Surrogate-model predictions

litharge-type SnO, diffusing Mn interstitials with charge 0 by surrogate HSE06 => migration barrier 0.62 eV
monoclinic HfO2 (P21/c), first-neighbour pair formed by La occupying one Hf site and an interstitial Mn atom by estimated HSE06 (remark: shallow levels aren't counted) => ε(-1/-2) − E_V 4.65 eV
wurtzite GaN, one Ag atom in place of a host Ga atom directly beside Al on the Ga sublattice by surrogate HSE06 (remark: shallow levels aren't counted) => (+1/0) level measured from the valence band maximum 0.15 eV
α-Al2O3, complex of one Cu atom in an interstitial position and the Zr_Al substitutional defect at nearest-neighbour separation by ML-estimated HSE06 => association energy for Zr_Al(0) + Cu_i(-1) → Zr_Al–Cu_i(-1) 1.66 eV
HfZrO4 (Pc), migration of interstitial Au, ordered ferroelectric, charge +1 by ML-estimated r2SCAN => long-range migration barrier 1.32 eV
monoclinic ZrO2, vacancy on the O sublattice and an extra F atom between lattice sites on neighbouring sites by ML-estimated HSE06 (remark: shallow levels aren't counted) => CBM-referenced depth of ε(+1/0) 1.03 eV
4H-SiC, Cr_i defect with the As-on-Si substitution as its nearest neighbour by ML-estimated HSE06 (remark: shallow levels aren't counted) => transition level above valence band (+3/+2) 0.38 eV
diamond, complex of silicon at a carbon site and a F_i interstitial by ML-HSE06 => equilibrium binding energy at the conduction band's bottom -0.22 eV
beta-Si3N4 (P63/m), Si at a site normally held by N adjacent to one K atom in place of a host Si atom by ML-estimated HSE06 (remark: shallow levels aren't counted) => transition level above valence band (+3/+2) 0.88 eV
zinc-blende GaP, nearest-neighbor pair of interstitial Cl and La on the Ga site by ML-HSE06 (remark: shallow levels aren't counted) => thermodynamic charge transition level (+1/0) from the valence band 1.11 eV
HfSiO4 (I41/amd), Fe on Hf's site next to O on Si's site by ML-estimated HSE06 => pair binding energy (Fe_Hf(0) + O_Si(+2) → Fe_Hf–O_Si(+2)) 0.45 eV
Ge-I, B_Ge-Sb_Ge pair by ML-HSE06 => binding energy with pair and constituents neutral 1.09 eV